# Values estimated by a neural network for materials that may not exist

Fe2GaYO6 in Cm, #8 / ML-DFT (r2SCAN) / cohesive energy: 5.69 eV/atom
GaCu4In in C2/m, #12 / ML-DFT (r2SCAN) / hydrostatic bulk modulus: 121 GPa
Y2HfRh4 in C2/m, #12 / ML-r2SCAN+rVV10 / mean interband ε2 from 800 to 2500 nm: 38.2
CuMoO4 in P21/c / ML-r2SCAN+U / elastic constant (C44): 31.8 GPa
La7Rh3 in P63mc / ML-DFT (r2SCAN) / resistivity times mean free path along best axis: 29.0 ×10⁻¹⁶ Ω m²
LaAg2InS4 in I222, #23 / ML-DFT (r2SCAN) / net magnetic moment: 0.000 μB/atom
Ta4Cr3Mn in Pmmm / ML-DFT (r2SCAN) / states at the Fermi level: 0.674 per eV per atom
Mg18H12N6NiS4 in P-1, #2 / ML-r2SCAN+rVV10 / universal anisotropy index: 0.61
SrCuScGa2 in I-4m2, #119 / ML-DFT (r2SCAN) / elastic constant (C44): 33.1 GPa
Mg8PtSi2 in C2/m, #12 / ML-DFT (r2SCAN) / volume: 19.6 Å³/atom
Sc4PO3 in Pm-3m, #221 / ML-DFT (r2SCAN) / plasmonic quality −ε1/ε2 at 633 nm: 2.29
Sr2CuO2F in C2/m, #12 / ML-DFT (r2SCAN) / estimated least direct gap with spin-orbit coupling: 2.69 eV